We used a machine-learned model to estimate what the named method would give for every value below; these are not calculations or measurements. Some random noise has been added.

For reference, the ML-estimated HSE06 pairing energy (positive means attraction) for neutral defects for rhenium on a lattice site paired with interstitial sulfur in α-germanium is about 1.0 eV.
In the ML-estimated HSE06 description of a complex of one vacancy and one S and three As on adjoining lattice sites in Si-I (remark: all defects neutral), the total cluster binding energy is about 8.30 eV.
The predicted binding energy Eb (neutral defects, energy cost of separating the pair) for Cl_Si-Ag_Si in diamond cubic silicon (Fd-3m), using ML-estimated HSE06, is about 2.70 eV.
With ML-estimated HSE06, the pair binding energy for neutral defects (positive = bound) for a pair made of a substitutional As impurity at the S site and a Zn interstitial in zinc-blende ZnS (F-43m, No. 216) is about 3.44 eV.
The ML-estimated r2SCAN data give the work of separation after relaxation for WSi₂(001) covered first with an amount of Cl equivalent to 3/4 ML and then with Sn(100) (remark: not checked against measurements) as 0.1 J/m2.
We report the ML-estimated HSE06 binding energy (positive if they attract) (between neutral defects) for Ba on Si's site next to interstitial Na in zinc-blende SiGe (F-43m, an ordered alloy) as about 2.4 eV.
The predicted binding energy (positive if they attract) (between neutral defects) for Ru on Mo's site next to interstitial Li in 2H-MoS2 (P63/mmc), using ML-estimated HSE06, is about 0.82 eV.
For a system consisting of Co on Si's site next to Y on Si's site in zinc-blende SiGe (F-43m, an ordered alloy), the ML-estimated HSE06 pair binding energy (neutral pair from neutral constituents, positive = bound) is about 0.88 eV.
The attachment energy (one extra neutral interstitial joining a neutral cluster, positive if bound) obtained with ML-estimated HSE06 for germanium containing an interstitial Mn atom attached to the Be3V cluster is 2.0 eV.
For the complex formed by a vanadium interstitial defect and Si on the O site in fluorite CeO₂, we find the ML-estimated HSE06 Eb for neutral defects (positive means attraction) to be 1.3 eV.
Estimated binding energy of the complex for neutral defects (energy released on pairing) for the Si_As–Y_In pair in CuAu-I ordered In0.5Ga0.5As (P-4m2, No. 115, ordered arrangement of the alloy atoms) (ML-estimated HSE06): -0.1 eV.
